Machine-learning estimates, not calculations

With ML-r²SCAN+rVV10, we obtain for CuPd(110) on top of AlF₃(112̄0) (remark: this method failed a lab check: a work of adhesion's change between two substrates) a reversible work per unit area to separate the interface into two free surfaces of 0.33 J/m^2.
Calculations on Re(0001) covered by TaSi₂(0001) with ML-r²SCAN+rVV10 yield a work per unit area to separate the interface into two free surfaces of 5.69 J/m^2.
With ML-r²SCAN+rVV10, we obtain for Zn(0001) covered by Ta₂AlC(0001) a work per unit area to separate the interface into two free surfaces of 3.45 J/m^2.
With ML-r²SCAN+rVV10, we obtain for Fddd TiGe2(111) on P63/mmc V2AlC(0001) a work per unit area to separate the interface into two free surfaces of 4.02 J/m^2.
With ML-r²SCAN+rVV10, we obtain for R-3m NaLuS2(0001) on P-3m1 SnSe2(0001) a work per unit area to separate the interface into two free surfaces of 0.39 J/m^2.
Calculations on F-43m LuNiSb(110) on I-42d CuPN2(101) with ML-r²SCAN+rVV10 yield a work per unit area to separate the interface into two free surfaces of 2.6 J/m^2.
Calculations on Ge(111) covered by BiCuS₂(100) with ML-r²SCAN+rVV10 yield a work per unit area to separate the interface into two free surfaces of 1.6 J/m^2.
Calculations on TaMoN(001) covered by TaC(100) with ML-r²SCAN+rVV10 yield a work per unit area to separate the interface into two free surfaces of 3.49 J/m^2.
Calculations on Sc₂Se₃(001) covered by Pt(110) with ML-r²SCAN+rVV10 (remark: this method failed a lab check: work of separation) yield a work per unit area to separate the interface into two free surfaces of 1.9 J/m^2.
With ML-r²SCAN+rVV10, we obtain for ErNiSb(110) covered by Ru₂B₃(101̄1) (remark: this method failed a lab check: work of separation) a work per unit area to separate the interface into two free surfaces of 3.01 J/m^2.
Calculations on CdZnTe₂(100) [zincblende (110)] covered by ZrAl₃(101) with ML-r²SCAN+rVV10 (remark: this method failed a lab check: work of separation) yield a work per unit area to separate the interface into two free surfaces of 1.11 J/m^2.
Calculations on HgCdO₂(100) covered by CrB(111) with ML-r²SCAN+rVV10 (remark: this method failed a lab check: work of separation) yield a work per unit area to separate the interface into two free surfaces of 1.77 J/m^2.
With ML-r²SCAN+rVV10, we obtain for La(001) on top of Ti-terminated TiB₂(0001) (remark: this method has passed no lab check, and failed one on pairs that react) a reversible work per unit area to separate the interface into two free surfaces of 2.63 J/m^2.
Calculations on TiRu(100) covered by NdPt₂(100) with ML-r²SCAN+rVV10 yield a work per unit area to separate the interface into two free surfaces of 4.09 J/m^2.
With ML-r²SCAN+rVV10, we obtain for NaTmS₂(0001) covered by Ti₂AlN(0001) (remark: this method failed a lab check: work of separation) a work per unit area to separate the interface into two free surfaces of 1.39 J/m^2.
With ML-r²SCAN+rVV10, we obtain for MgIn₂S₄(100) covered by Ag₂O₃(010) a work per unit area to separate the interface into two free surfaces of 2.18 J/m^2.
Calculations on Na₄OI₂(001) covered by Nb(100) with ML-r²SCAN+rVV10 (remark: this method failed a lab check: work of separation) yield a work per unit area to separate the interface into two free surfaces of 0.53 J/m^2.
With ML-r²SCAN+rVV10, we obtain for MgPSe₃(0001) covered by BaCO₃(001) a work per unit area to separate the interface into two free surfaces of 0.27 J/m^2.
Calculations on Ag(110) covered by Ca(110) with ML-r²SCAN+rVV10 yield a work per unit area to separate the interface into two free surfaces of 1.94 J/m^2.
Calculations on NiSi(001) covered by TiSi(210) with ML-r²SCAN+rVV10 yield a work per unit area to separate the interface into two free surfaces of 3.27 J/m^2.
With ML-r²SCAN+rVV10, we obtain for MgTe(101̄0) covered by NbRu(101) (remark: this method failed a lab check: work of separation) a work per unit area to separate the interface into two free surfaces of 1.55 J/m^2.
Calculations on CuCrO₂(11̄02) covered by orthorhombic SrZrO₃(010) with ML-r²SCAN+rVV10 yield a work per unit area to separate the interface into two free surfaces of 1.79 J/m^2.
With ML-r²SCAN+rVV10, we obtain for MgO(100) covered by NiCl₂(0001) a work per unit area to separate the interface into two free surfaces of 0.41 J/m^2.
Calculations on P63/mmc Er(10-10) on C2/m Gd3BiO3(001) with ML-r²SCAN+rVV10 (remark: this method failed a lab check: work of separation) yield a work per unit area to separate the interface into two free surfaces of 2.16 J/m^2.
Calculations on MgB₄(100) covered by SrMg₂As₂(0001) with ML-r²SCAN+rVV10 yield a work per unit area to separate the interface into two free surfaces of 1.18 J/m^2.
With ML-r²SCAN+rVV10, we obtain for GeSe(100) covered by Ru(0001) (remark: this method failed a lab check: work of separation) a work per unit area to separate the interface into two free surfaces of 1.92 J/m^2.
Calculations on SrPd₅(101̄0) covered by TiTc(110) with ML-r²SCAN+rVV10 yield a work per unit area to separate the interface into two free surfaces of 4.33 J/m^2.
Calculations on Rb₂S₃(110) covered by LaCuOSe(100) with ML-r²SCAN+rVV10 yield a work per unit area to separate the interface into two free surfaces of 0.45 J/m^2.
With ML-r²SCAN+rVV10, we obtain for KrF₂(101) covered by FeP₂(101) a work per unit area to separate the interface into two free surfaces of 3.53 J/m^2.
With ML-r²SCAN+rVV10, we obtain for KCl(100) covered by BaAl₂Te₄(100) a work per unit area to separate the interface into two free surfaces of 0.17 J/m^2.
With ML-r²SCAN+rVV10, we obtain for Cu₂SiSe₃(010) covered by SrSn(001) (remark: this method failed a lab check: work of separation) a work per unit area to separate the interface into two free surfaces of 0.98 J/m^2.
Calculations on NaBr(100) covered by LiBr(100) with ML-r²SCAN+rVV10 yield a work per unit area to separate the interface into two free surfaces of 0.18 J/m^2.